Estimated by a model fitted to DFT

{"formula": "rutile SnO2", "case": "C_O-Be_i complex", "xc": "ML-predicted HSE06", "binding energy (positive if they attract) (between neutral defects) [eV]": 2.51}
{"formula": "wurtzite GaN", "sg": "P63mc", "case": "nearest-neighbour pair of C at a site normally held by N and one Nb atom in place of a host Ga atom", "xc": "ML-estimated HSE06", "binding energy (positive if they attract) (C_N(-1) + Nb_Ga(+1) → C_N–Nb_Ga(0)) [eV]": 0.81}
{"formula": "h-BN", "case": "nearest-neighbor pair of Sn in place of one B atom and Li on the B site", "xc": "ML-HSE06", "binding energy of the pair in charge state +1 [eV]": 1.85}
{"formula": "C", "sg": "Fd-3m", "case": "Sn on the C site beside Ag in place of one C atom", "xc": "estimated HSE06", "binding energy (positive if they attract) (Ag_C(0) + Sn_C(0) → Ag_C–Sn_C(0)) [eV]": 3.14}
{"formula": "4H-SiC", "case": "nearest-neighbor pair of a Mn_i interstitial and a S atom occupying a C site", "xc": "ML-HSE06", "charge-neutral pair binding energy [eV]": 0.86}
{"formula": "wurtzite AlN", "case": "nearest-neighbor pair of a Fe_Al substitution and a Fe_Al substitution", "xc": "surrogate HSE06", "remark": "shallow levels aren't counted", "E(-1/-2) − E_VBM [eV]": 3.99}
{"formula": "HfO2", "case": "-3 state of mobile interstitial N, polar orthorhombic", "xc": "ML-predicted HSE06", "diffusion barrier [eV]": 1.33}
{"formula": "Ge", "case": "Hf_int, q = 0, diamond-cubic", "xc": "ML-estimated r2SCAN", "migration barrier [eV]": 1.74}
{"formula": "crystalline InGaZnO4, with Ga and Zn ordered in rows", "case": "nearest-neighbour pair of Al substituting for Zn and Sb on the In sublattice", "xc": "ML-estimated HSE06", "fixed-charge binding energy for Al_Zn(+1) + Sb_In(+2) → Al_Zn–Sb_In(+3) [eV]": -0.6}
{"formula": "SiO2", "case": "As in interstitial configuration with charge +3, α-quartz", "xc": "ML-r2SCAN", "hopping barrier for long-range diffusion [eV]": 0.6}
{"formula": "ZrN", "sg": "Fm-3m", "case": "Sn migration by the vacancy mechanism, rock-salt, on Zr's site, paired with a vacancy of Zr", "xc": "estimated r2SCAN", "diffusion barrier [eV]": 3.64}
{"formula": "α-Al2O3", "sg": "R-3c", "case": "nearest-neighbor pair of a Cu_i interstitial and C at an O site", "xc": "ML-estimated HSE06", "remark": "shallow levels aren't counted", "transition level above valence band (+3/+1) [eV]": 2.27}
{"formula": "zinc-blende SiGe", "case": "complex of silver at a germanium site and boron replacing a silicon atom, an ordered alloy", "xc": "ML-predicted HSE06", "association energy for Ag_Ge(+1) + B_Si(-1) → Ag_Ge–B_Si(0) [eV]": 0.59}
{"formula": "La2O3", "case": "interstitial Ta atom in charge state +2, hexagonal", "xc": "surrogate r2SCAN", "rate-limiting migration barrier [eV]": 1.68}
{"formula": "Hf0.5Zr0.5O2 in hafnia's polar orthorhombic form, with Hf and Zr in alternate (001) planes", "case": "single Si atom replacing Zr with S occupying one O site as its nearest neighbour", "xc": "surrogate HSE06", "binding energy (positive if they attract) (S_O(0) + Si_Zr(0) → S_O–Si_Zr(0)) [eV]": 1.6}
{"formula": "B4 ZnO", "case": "H_i defect in the first coordination shell of the C_i defect", "xc": "ML-HSE06", "complex binding energy for total charge +2 [eV]": -0.13}
{"formula": "zinc-blende GaAs", "case": "complex of a Ni_Ga substitution and a Zn_Ga substitution", "xc": "ML-HSE06", "remark": "shallow levels aren't counted", "-1/-2 ionization level above the VBM [eV]": 0.47}
{"formula": "bulk 2H-MoS2", "case": "interstitial Fe next to interstitial N", "xc": "ML-HSE06", "remark": "shallow levels aren't counted", "position of the +1/0 level above the VBM [eV]": 1.05}
{"formula": "ceria (CeO2)", "sg": "Fm-3m", "case": "substitutional Ge on the Ce sublattice paired with a Cl interstitial", "xc": "ML-estimated HSE06", "binding energy (positive if they attract) (between neutral defects) [eV]": 1.04}
{"formula": "bixbyite In2O3", "case": "Sn(i), q = +2", "xc": "ML-predicted r2SCAN", "migration barrier [eV]": 1.42}
{"formula": "baddeleyite (ZrO2)", "case": "Mg occupying one Zr site and Y occupying one Zr site on neighbouring sites", "xc": "ML-predicted HSE06", "binding energy (positive if they attract) (Mg_Zr(+1) + Y_Zr(0) → Mg_Zr–Y_Zr(+1)) [eV]": 0.9}
{"formula": "rock-salt MgO", "case": "F atom at an interstitial site beside Ge substituting for Mg", "xc": "estimated HSE06", "fixed-charge binding energy for Ge_Mg(+2) + F_i(0) → Ge_Mg–F_i(+2) [eV]": 0.1}
{"formula": "cubic boron monoarsenide", "sg": "F-43m, cubic", "case": "interstitial vanadium adjacent to tin on the boron site", "xc": "ML-predicted HSE06", "binding energy E_b for Fermi energy at the conduction band edge (energy cost of separating the pair) [eV]": 0.38}
{"formula": "CaF2", "case": "S_i(0), fluorite-type", "xc": "surrogate r2SCAN", "kinetic barrier to long-range diffusion [eV]": 0.64}
{"formula": "hafnon, HfSiO4", "case": "barium in place of one silicon atom paired with a nitrogen atom at an interstitial site", "xc": "surrogate HSE06", "pair binding energy (Ba_Si(-2) + N_i(0) → Ba_Si–N_i(-2)) [eV]": 0.74}
{"formula": "ZnTe", "sg": "F-43m", "case": "nearest-neighbour configuration of a vacancy left by a missing Zn atom and a single Mg atom replacing Zn", "xc": "ML-HSE06", "remark": "shallow levels aren't counted", "transition level above valence band (0/-1) [eV]": 0.34}
{"formula": "YOF", "sg": "R-3m", "case": "N interstitial in the -1 charge state, rhombohedral", "xc": "estimated HSE06", "hopping barrier for long-range diffusion [eV]": 1.63}
{"formula": "wurtzite BeO", "case": "Pd interstitial, q = +1", "xc": "ML-estimated r2SCAN", "activation energy for migration [eV]": 0.89}
{"formula": "zinc-blende InP", "case": "substitutional Y on the In sublattice next to a vacant P site", "xc": "ML-predicted HSE06", "remark": "shallow levels aren't counted", "ε(+1/-1) above the valence band maximum [eV]": 1.08}
{"formula": "Si2N2O", "sg": "Cmc21", "case": "iodine migration by the interstitial mechanism, orthorhombic, charge +1", "xc": "estimated r2SCAN", "energy barrier for diffusion (excluding formation) [eV]": 0.71}
{"formula": "Sc2O3", "case": "Cl substituting O and migrating via a O vacancy in charge state +1, bixbyite", "xc": "estimated r2SCAN", "migration barrier [eV]": 2.96}
{"formula": "antiferrodistortive SrTiO3", "case": "nearest-neighbour pair of Ni substituting for Ti and one O atom in an interstitial position", "xc": "ML-HSE06", "association energy for Ni_Ti(0) + O_i(+2) + h⁺ → Ni_Ti–O_i(+3) [eV]": 0.66}